Crystal  Space group  Method  Result
Sr2BCu2FeO7  Ima2  ML-r2SCAN and HSE06  high-frequency dielectric constant 4.01
orthorhombic Sr6Co3Cu10W3O26  C222_1  ML-HSE06  high-frequency dielectric constant 4.72
triclinic Gd2Ti3O9  P-1  ML-r2SCAN  high-frequency dielectric constant 5.20
Ba2YAmO6  Cc  ML-HSE06  high-frequency dielectric constant 4.20
MnAl2In2Ga2S10  R3m  ML-r2SCAN and r2SCAN+rVV10  high-frequency dielectric constant 6.59
Ca4CeMn3Zn2O14  P-421m  ML-HSE06, on the structure from r2SCAN+U  high-frequency dielectric constant 5.07
rhombohedral CdMnBr4  R-3m  ML-r2SCAN+U+rVV10 and HSE06  high-frequency dielectric constant 3.74
trigonal KFe(SeO4)2  P321  ML-HSE06  high-frequency dielectric constant 2.94
monoclinic Na2ZnBiAsSe5  C2/c  ML-r2SCAN  clamped-ion permittivity ε_∞ computed with the r2SCAN functional 9.4
Sc2Te3  R-3  ML-r2SCAN and r2SCAN+rVV10  high-frequency dielectric constant 11.7
hexagonal BaMn(CO3)F2  P6_3  ML-HSE06  high-frequency dielectric constant 2.66
monoclinic Ba2NiThO6  C2/m  ML-HSE06  high-frequency dielectric constant 5.14
Y2GeWO8  I-4  ML-HSE06  high-frequency dielectric constant 3.99
monoclinic Rb3VO(CO3)(O2)2  Cm  ML-HSE06  high-frequency dielectric constant 2.46
monoclinic C19H13ClO  Pc  ML-HSE06  high-frequency dielectric constant 3.19
cubic Li3CuF6  Ia-3  ML-r2SCAN+U and HSE06  high-frequency dielectric constant 2.40
Ti3SnO7  P21/m  ML-r2SCANh  high-frequency dielectric constant 5.84
hexagonal Li2SiAg2GeS6  P6_1  ML-r2SCAN  high-frequency dielectric constant 5.29
tetragonal Na8H7AuS4O20  P4_2/mnm  ML-r2SCAN  clamped-ion permittivity ε_∞ computed with the r2SCAN functional 2.34
orthorhombic YTiTaO6  Pna2_1  ML-r2SCAN  high-frequency dielectric constant 5.11
triclinic Li3AlW2O6(AsO4)2  P-1  ML-HSE06  high-frequency dielectric constant 3.47
cubic Cr2MnIrO6  Fm-3m  ML-HSE06  high-frequency dielectric constant 7.53
orthorhombic KSi3As2P  Pbam  ML-HSE06  high-frequency dielectric constant 6.98
orthorhombic MgZnS2  Pmc2_1  ML-r2SCAN  high-frequency dielectric constant 4.49
triclinic LiInSi2O6·H2O  P1  ML-HSE06  high-frequency dielectric constant 2.67
tetragonal TlGd(PO4)2  I-4m2  ML-r2SCANh  high-frequency dielectric constant 3.41
monoclinic Fe8PRu2BrO14  P2_1/c  ML-HSE06  high-frequency dielectric constant 5.23
rhombohedral BSe  R-3m  ML-r2SCAN  clamped-ion permittivity ε_∞ computed with the r2SCAN functional 6.73
monoclinic ZnSiGeP2N6  P2_1/c  ML-HSE06  high-frequency dielectric constant 4.16
Cs4Ru2OCl10  Pbca  ML-HSE06  high-frequency dielectric constant 3.53
orthorhombic BaCdS2  Pmc2_1  ML-r2SCAN and r2SCAN+rVV10  high-frequency dielectric constant 5.32
monoclinic BaBiBO4  C2/m  ML-HSE06  high-frequency dielectric constant 3.58